Estimated by a model fitted to DFT

[estimated DFT-HSE06] hexagonal La2O3 (space group P-3m1), F on O's site next to Sr on La's site: binding energy (positive if they attract) (Fermi level at the conduction band's bottom) = 0.09 eV
[ML-estimated DFT-HSE06] anatase titanium(IV) oxide (space group I41/amd, tetragonal), Mg on the Ti site complexed with Sn on the Ti site: binding energy (positive if they attract) (Mg_Ti(-2) + Sn_Ti(0) → Mg_Ti–Sn_Ti(-2)) = 0.01 eV
[estimated DFT-HSE06] θ-aluminium oxide, Te on the O site complexed with a Cl interstitial: binding energy (positive if they attract) (Te_O(+3) + Cl_i(+1) → Te_O–Cl_i(+4)) = -0.12 eV
[ML-estimated DFT-HSE06] monoclinic gallia, Ca on the Ga site complexed with Mg on the Ga site: binding energy (positive if they attract) (Fermi level at mid-gap) = -0.47 eV